Output of a DFT surrogate for possibly hypothetical materials:

Within ML-r2SCAN+D3, amorphous As52Si4S44 (remark: a learned potential made the glass) is found to have a predicted band gap excluding tail states of 1.84 eV.
The (001) surface of MoAlC [Cmcm] was studied in ML-r²SCAN, where its DFT-r2SCAN adsorption energy of atomic fluorine equals -2.01 eV.
SrSn₂As₂(0001) (R-3m) deposited on Sb₂Se₃(100) (Pnma) was studied in ML-r2SCAN+rVV10 with HSE06 band edges (remark: this method failed a lab check), where its n-type barrier height equals 0.03 eV.
Within ML-r2SCAN with HSE06's shift, a-Si₀.₈₅Ca₀.₁₅O₁.₃₉₂N₀.₃₀₆ (remark: a learned potential made the glass; this method failed a lab check) is found to have a predicted Tauc gap of 5.85 eV.
Within ML-r²SCAN, a (0001)-oriented surface of barium iron cobalt germanide (Ba₃FeCo₁₂Ge₈) [P-3m1, No. 164] is found to have a work function of 1.86 eV.
Te₇SiO₁₆ [P1, No. 1] was studied in ML-r²SCAN (remark: without LO-TO splitting), where its top zone-centre optical mode equals 906 1/cm.
Within ML-r2SCAN+rVV10 with HSE06 band edges, YF₃(101) (Pnma) covered by Nd₂O₂S(0001) (P-3m1) (remark: 4f levels left out) is found to have an E_v(Nd₂O₂S) - E_v(YF₃) of 4.52 eV.
Gd on Hg's site in Hg2ZnS3 [Cmc21] was studied in ML-r2SCAN with HSE06 band edges (remark: further charges may be stable; 4f levels left out), where its (+/0) charge transition level above the VBM equals 1.25 eV.
Within ML-r2SCAN+rVV10, the (010) Li₂MgSiS₄ surface [Pc, No. 7] is found to have an ionization energy of 6.45 eV.
Within ML-r²SCAN, a-(Al₂O₃)₀.₂₆₆(MgO)₀.₄₈₁(SiO₂)₀.₂₅₃ (remark: a learned potential made the glass) is found to have a formation energy per atom (ΔE_f) of -3.00 eV/atom.
Within ML-r²SCAN, Cs₅Ga₃Po₆Bi₂Pd [P-1, No. 2] is found to have a predicted VBM–CBM gap of 1.09 eV.
Within ML-r²SCAN, barium calcium germanide (BaCaGe) [Pnma, No. 62] is found to have an optical permittivity ε_opt of 14.3.
Within ML-r2SCAN+rVV10, Np₃Pa₉Te₈Ir₄ [P-31m, No. 162] is found to have a heat of formation of -0.97 eV/atom.
monolayer PdS2 on HfN(100) was studied in ML-r2SCAN+rVV10, where its work of adhesion W_adh for rigid separation equals 3.61 J m⁻².
Within ML-r²SCAN, yttrium nickel germanide (YNi₂Ge₂) [I4/mmm, No. 139] is found to have a shear modulus of elasticity of 54 GPa.
Zr₃H₃S₃Br₂Cl [R3c, No. 161] was studied in ML-r2SCAN+rVV10, where its predicted VBM–CBM gap equals 2.06 eV.